Estimates, from a fitted model

# ML-estimated thermal conductivity [W m⁻¹ K⁻¹]; ML-estimated Young's modulus [GPa]
Mn2Co12Bi7 | 8.1, 110
KTm0.8Dy0.2S2 | 2.77, 75
Nb6Se | 9.5, 180
Al7Ca0.04Pt3Yb0.96 | 22.7, 160
Sb2PdO6 | 18.3, 200
CsAlTe2 | 1.03, 16
Gd0.18Sc1.82Si2O7 | 5.9, 210
BaHClO | 1.86, 38
CeCdAgAs2 | 1.40, 80
Ca1.008Mg0.984Fe0.0047Sr0.0003Mn0.003C2O6 | 5.7, 120
SrSiS3 | 1.22, 49
In2Ta2CoS6Se3 | 1.50, 58
Cs5S8 | 0.75, 19
ZrCoSb0.8Sn0.2 | 10.9, 200
Nd3Ru5O12 | 4.19, 180
YRhSb | 10.1, 130